Surrogate-model predictions

Compound; Symmetry; Case; Functional; Result
monoclinic HfO₂; -; pair made of hafnium-site niobium and manganese at an interstitial site; estimated HSE; binding energy (positive if they attract) (between neutral defects) 0.45 eV
HfSiO4; I41/amd; Cd on Si's site next to interstitial Be; ML-HSE; binding energy (positive if they attract) (Cd_Si(-2) + Be_i(0) → Cd_Si–Be_i(-2)) 0.58 eV
HfZrO₄; Pc; pair made of zirconium-site phosphorus and oxygen-site selenium, ordered arrangement of the alloy atoms; ML-HSE; binding energy (positive if they attract) (P_Zr(-3) + Se_O(-2) → P_Zr–Se_O(-5)) 1.21 eV
α-quartz GeO2; P3121; Cd on Ge's site next to N on O's site; ML-HSE; binding energy (positive if they attract) (Cd_Ge(0) + N_O(0) → Cd_Ge–N_O(0)) 2.38 eV
ZnO; -; pair made of zinc-site hafnium and a vacancy on the oxygen sublattice; ML-estimated HSE; binding energy (positive if they attract) (Fermi level at the conduction band's bottom) -0.36 eV
monoclinic ZrO₂; P2₁/c; pair made of zirconium-site magnesium and manganese at an interstitial site; surrogate HSE; binding energy (positive if they attract) (Mg_Zr(-2) + Mn_i(+3) → Mg_Zr–Mn_i(+1)) 2.35 eV
zinc-blende ZnS; -; pair made of copper at an interstitial site and copper at an interstitial site; surrogate HSE; binding energy (positive if they attract) (between neutral defects) 1.52 eV
anatase TiO₂; -; pair made of titanium-site beryllium and a vacancy on the titanium sublattice; surrogate HSE; binding energy (positive if they attract) (between neutral defects) 1.08 eV
theta-Al₂O₃; -; pair made of aluminum-site lithium and hydrogen at an interstitial site; ML-HSE; binding energy (positive if they attract) (Li_Al(-2) + H_i(-1) → Li_Al–H_i(-3)) -0.87 eV
Ge; -; pair made of substitutional aluminum and substitutional chlorine; estimated HSE; binding energy (positive if they attract) (between neutral defects) 1.8 eV
2H-WS₂; P6₃/mmc; pair made of tungsten-site silicon and cobalt at an interstitial site; ML-estimated HSE; binding energy (positive if they attract) (Si_W(-1) + Co_i(+1) → Si_W–Co_i(0)) 0.81 eV
wurtzite BeO; -; pair made of beryllium-site gallium and beryllium-site germanium; ML-HSE; binding energy (positive if they attract) (Fermi level at mid-gap) -0.52 eV
monoclinic Ga₂O₃; -; pair made of gallium-site titanium and hydrogen at an interstitial site; ML-predicted HSE; binding energy (positive if they attract) (Ti_Ga(+1) + H_i(+1) → Ti_Ga–H_i(+2)) -0.39 eV
diamond (C); -; pair made of substitutional oxygen and nitrogen at an interstitial site; ML-predicted HSE; binding energy (positive if they attract) (O_C(+1) + N_i(0) → O_C–N_i(+1)) 4.14 eV
InP; -; pair made of phosphorus-site sulfur and oxygen at an interstitial site; ML-estimated HSE; binding energy (positive if they attract) (Fermi level at the valence band's top) 0.14 eV
bixbyite In2O3; Ia-3; P on In's site next to interstitial Co; surrogate HSE; binding energy (positive if they attract) (P_In(0) + Co_i(+1) → P_In–Co_i(+1)) 1.05 eV